# Machine-learning estimates for materials that may not exist

At the ML-PBEsol+U level, the aluminum thallium indium phosphide Al6Tl2In9P17 (space group No. 36) shows an electronic permittivity of 9.8.
According to ML-HSE, Na2O3Si (space group No. 12) has an electronic permittivity of 2.41.
At the ML-r²SCAN level, the Zr-Pt-Pb compound ZrPtPb (space group No. 216) shows an electronic permittivity of 18.0.
At the ML-r²SCAN level, SrBeS2 (space group Pmc21) shows an electronic permittivity of 4.66.
According to ML-HSE, Mn3PtO8 (space group R-3m) has an electronic permittivity of 6.48.
At the ML-r²SCAN level, Y2Hf2O5S2 (space group I4/mmm) shows an electronic permittivity by r2SCAN of 4.75.
According to ML-HSE, the lutetium iron oxide LuFeO3 (space group No. 185) has an electronic permittivity of 4.55.
According to ML-r2SCAN and HSE06, Cd2YRuO6 (space group P21/c) has an electronic permittivity of 5.61.
According to ML-HSE, the silver selenide Ag2Se (space group No. 36) has an electronic permittivity of 8.9.
According to ML-HSE, Cl12Cu4F8Mg2Sn (space group No. 111) has an electronic permittivity of 3.81.
At the ML-r2SCAN and r2SCAN+rVV10 level, GdLiNpP3S10 (space group No. 2) shows an electronic permittivity of 5.35.
At the ML-r²SCAN level, Fe3InO6 (space group Ia-3) shows an electronic permittivity by r2SCAN of 5.92.